About these data: all values are estimated by a machine-learned model of the named method and are neither calculated nor measured. Some random noise has been added.

The ML-predicted HSE06 prediction for the defect-defect binding energy of a pair of adjacent defects in SiGe, ordered as zinc blende (the real alloy is random) comprising Hf occupying one Si site and substitutional Ni on the Ge site (remark: all defects neutral) is about 1.7 eV.
Applied to the Li interstitial at the boundary between Si(001) and a film of HfGe2 (remark: an idealized interface), ML-predicted r2SCAN gives the segregation energy (negative when the best interface site is more stable than a site inside the semiconductor) as about -0.8 eV.
The pairing energy (isolated neutral defects minus neutral pair, positive if bound) for the 1NN complex of Mo at a site normally held by Al with substitutional Mg on the Al site in α-Al2O3, according to ML-predicted HSE06, is 2.0 eV.
[ML-predicted r2SCAN] The relaxed work of separation for Sn(100) deposited over O at 0.80 monolayer coverage on Ta-ended TaB2(0001) (aluminium diboride structure) (remark: not checked against measurements) is 0.3 J/m2.
